trigonal ZnHfN2 (space group P3m1) was studied in ML-r²SCAN, where its compression modulus equals 201 GPa.
Within ML-r2SCAN+rVV10, monoclinic C10H14BrN5O4 (space group P21/m) is found to have a formation energy of -0.3 eV/atom.
the junction between In0.3125Ga0.6875As0.3125Sb0.6875 and Al0.25Ga0.75Sb (substrate: InAs(001)) was studied in ML-HSE06+SOC (remark: this method failed a lab check), where its conduction band offset of the second layer with respect to the first layer equals 0.6 eV.
Hf substituting for B (Hf(B)) in orthorhombic MgB2N2 (space group Cmce) (growth conditions most conducive to defect formation) was studied in ML-r2SCAN with HSE06 band edges (remark: further charges may be stable), where its defect formation energy at mid-gap equals 4.4 eV.
monoclinic Ho2MnHfO6 (space group P21/c) was studied in ML-r2SCAN+U, where its formation energy equals -3.6 eV/atom.
rhombohedral La2ScCo2As5 (space group R-3m) was studied in ML-r2SCAN+rVV10, where its formation energy equals -1.0 eV/atom.
Within ML-r²SCAN, triclinic K4Bi2O5 (space group P-1) is found to have an effective mass of a hole (m*h) of 9 m₀.
Within ML-r²SCAN, Cu and Si on each other's sites in ScCu2Si2 (space group I4/mmm) (charge: 0) is found to have a formation energy of a close antisite pair of 1.5 eV.